Estimated by a model fitted to DFT

film of cubic TiIr3(111) on rhombohedral AlF3(0001) by ML-estimated r²SCAN+rVV10 (remark: this method failed a lab check: work of separation) => work of separation 0.8 J/m2
Cmcm CaSO4(010) on P3221 SiO2(01-11) by ML-estimated r²SCAN+rVV10 => work of separation 0.8 J/m2
film of cubic Cu3Au(111) on rhombohedral LaAlO3(0001) by ML-estimated r²SCAN+rVV10 (remark: this method failed a lab check: work of separation) => work of separation 1 J/m2
Sr(001)/anti-CdI2-type Nb2C(0001) by ML-estimated r²SCAN+rVV10 (remark: this method has passed no lab check, and failed one on pairs that react) => work of separation 1.8 J/m2
film of rhombohedral Ni3C(11-23) on cubic V3Ge(100) by ML-estimated r²SCAN+rVV10 => work of separation 4.3 J/m2
film of hexagonal Ti(10-11) on trigonal ZrTe2(0001) by ML-estimated r²SCAN+rVV10 => work of separation 1.9 J/m2
P4/mmm TiAlN2(110) [rock salt (100)] on Cmcm BaZnOS(010) by ML-estimated r²SCAN+rVV10 (remark: this method failed a lab check: work of separation) => work of separation 0.6 J/m2
film of cubic Ir(100) on cubic BaF2(111) by ML-estimated r²SCAN+rVV10 (remark: this method failed a lab check: work of separation) => work of separation 0.7 J/m2
Pbca HfO2(010) on R-3c CaCO3(10-14) by ML-estimated r²SCAN+rVV10 => work of separation 1.3 J/m2
film of monoclinic Ni3Sn4(100) on cubic La(100) by ML-estimated r²SCAN+rVV10 => work of separation 2.9 J/m2
film of hexagonal Ti2AlC(0001) on cubic PbSe(100) by ML-estimated r²SCAN+rVV10 (remark: this method failed a lab check: work of separation) => work of separation 3.1 J/m2
Pnma ScAlO3(100) on R-3c AlF3(10-14) by ML-estimated r²SCAN+rVV10 => work of separation 2.9 J/m2
film of fcc Co(110) on cubic NbC(100) by ML-estimated r²SCAN+rVV10 => work of separation 2.9 J/m2
film of orthorhombic Ag3Sn(001) on orthorhombic VB(010) by ML-estimated r²SCAN+rVV10 => work of separation 3 J/m2
Nb(110)/Y-terminated aluminium diboride-type YB2(0001) by ML-estimated r²SCAN+rVV10 (remark: this method has passed no lab check, and failed one on pairs that react) => work of separation 2.6 J/m2
Ce(111)/N-terminated TaN(0001) (tungsten carbide type) by ML-estimated r²SCAN+rVV10 (remark: this method has passed no lab check, and failed one on pairs that react) => work of separation 5.6 J/m2
film of cubic PbTe(111) on orthorhombic SnS(100) by ML-estimated r²SCAN+rVV10 => work of separation 0.3 J/m2
Pnma Ir2Si(100) on Cmc21 Sr2Nb2O7(010) by ML-estimated r²SCAN+rVV10 (remark: this method failed a lab check: work of separation) => work of separation 0.9 J/m2
film of tetragonal HfH2(112) on cubic CuI(110) by ML-estimated r²SCAN+rVV10 (remark: this method failed a lab check: work of separation) => work of separation 1 J/m2
film of tetragonal YSi2(101) on α-Li3N(10-10) by ML-estimated r²SCAN+rVV10 (remark: this method failed a lab check: work of separation) => work of separation 1.7 J/m2
film of fcc Pd(100) on cubic YbHg(100) by ML-estimated r²SCAN+rVV10 => work of separation 3.8 J/m2
film of tetragonal Ba2HfS4(001) on monoclinic HfS3(001) by ML-estimated r²SCAN+rVV10 => work of separation 0.3 J/m2
film of bcc Nb(100) on L12 VRh3(111) by ML-estimated r²SCAN+rVV10 => work of separation 4.7 J/m2
film of orthorhombic LaRh(010) on chalcopyrite CuBS2(110) by ML-estimated r²SCAN+rVV10 (remark: this method failed a lab check: work of separation) => work of separation 1.1 J/m2